Surrogate-model predictions

{"compound": "alpha-quartz SiO2", "system": "silicon-site potassium adjacent to a vacancy on the oxygen sublattice", "method": "ML-HSE06", "remark": "shallow levels aren't counted", "ε(2-/3-) − E_v [eV]": 5.75}
{"compound": "orthorhombic Si2N2O", "space_group": "Cmc21", "system": "silicon-site antimony adjacent to silicon-site zinc", "method": "ML-HSE06", "remark": "shallow levels aren't counted", "ε(-/3-) − E_v [eV]": 5.2}
{"compound": "baddeleyite-type HfO2", "system": "hafnium-site boron adjacent to hafnium-site zirconium", "method": "surrogate HSE06", "E_b for (B_Hf-Zr_Hf)′ formed from B_Hf′ + Zr_Hf× (energy cost of separating the pair) [eV]": 0.09}
{"compound": "ZB GaAs", "system": "arsenic-site fluorine adjacent to gallium-site titanium", "method": "ML-HSE06", "remark": "shallow levels aren't counted", "ε(-/2-) − E_v [eV]": 1.32}
{"compound": "cubic BAs", "space_group": "F-43m", "system": "Hf on B's site next to interstitial Cr", "method": "ML-HSE06", "E_b for (Hf_B-Cr_i)•• formed from Hf_B• + Cr_i• (energy cost of separating the pair) [eV]": -0.16}
{"compound": "tetragonal tin oxide (SnO2)", "space_group": "P42/mnm", "system": "interstitial germanium diffusion, rutile, +2 charge state", "method": "ML-estimated HSE06", "migration barrier [eV]": 1.1}
{"compound": "bixbyite In2O3", "system": "vacancy on the oxygen sublattice adjacent to a nickel interstitial defect", "method": "ML-estimated HSE06", "remark": "shallow levels aren't counted", "ε(2+/+) − E_v [eV]": 2.47}
{"compound": "4H-SiC", "space_group": "P63mc", "system": "interstitial Cr next to interstitial O", "method": "surrogate HSE06", "E_b for (Cr_i-O_i)× formed from Cr_i× + O_i× (energy cost of separating the pair) [eV]": 1.67}
{"compound": "β-Si3N4", "space_group": "P63/m", "system": "Hf on Si's site next to Sn on Si's site", "method": "surrogate HSE06", "E_b for (Hf_Si-Sn_Si)′′ formed from Hf_Si× + Sn_Si′′ (energy cost of separating the pair) [eV]": 0.48}
{"compound": "cubic yttrium oxide (Y2O3)", "space_group": "Ia-3", "system": "diffusion of the Se_O-V_O complex, bixbyite, +2 charge state", "method": "ML-estimated r²SCAN", "migration barrier [eV]": 2.14}
{"compound": "theta-Al2O3", "system": "aluminum-site iron adjacent to aluminum-site niobium", "method": "ML-HSE06", "E_b for neutral defects (energy cost of separating the pair) [eV]": 1.36}
{"compound": "cubic calcium fluoride (CaF2)", "space_group": "Fm-3m", "system": "diffusion of the Nb_Ca-V_Ca complex, fluorite-type, -2 charge state", "method": "ML-estimated r²SCAN", "migration barrier [eV]": 2.42}
{"compound": "monoclinic indium gallium zinc oxide (InGaZnO4)", "space_group": "P2/m", "system": "indium-site aluminum adjacent to gallium-site niobium, an ordered alloy", "method": "surrogate HSE06", "E_b for (Al_In-Nb_Ga)•• formed from Al_In× + Nb_Ga•• (energy cost of separating the pair) [eV]": 0.1}
{"compound": "c-BN", "system": "nitrogen-site arsenic adjacent to boron-site magnesium", "method": "ML-predicted HSE06", "E_b for Fermi energy at mid-gap (energy cost of separating the pair) [eV]": -0.7}
{"compound": "wurtzite AlN", "system": "nitrogen-site arsenic adjacent to nitrogen-site sulfur", "method": "ML-HSE06", "E_b for (As_N-S_N)•• formed from As_N• + S_N• (energy cost of separating the pair) [eV]": -0.29}
{"compound": "ZB InP", "system": "indium-site molybdenum adjacent to phosphorus-site tellurium", "method": "ML-predicted HSE06", "remark": "shallow levels aren't counted", "ε(+/0) − E_v [eV]": 0.95}